Values estimated by a neural network for real and hypothetical materials:

Crystal; Space group; Method; Energy of formation [eV/atom]
Gd3Sc10Te3; P-62m; ML-DFT (r2SCAN); -0.5
TiCaGe2Se6; P4/n; ML-r2SCAN+D4; -0.9
InSbSe; Pbam; ML-rev-vdW-DF2; -0.3
Pt2Pd2Sn8Zr3Ca; Pm; ML-DFT (r2SCAN); -0.6
Sn4Zn3Ir3; Im-3m; ML-DFT (r2SCAN); -0.2
AlNb3ScMgB8; P-1; ML-DFT (r2SCAN); -0.7
BaLaScZrO6; Pmc21; ML-DFT (r2SCAN); -3.7
Au8PdMg2N; P21/c; ML-DFT (r2SCAN); -0.2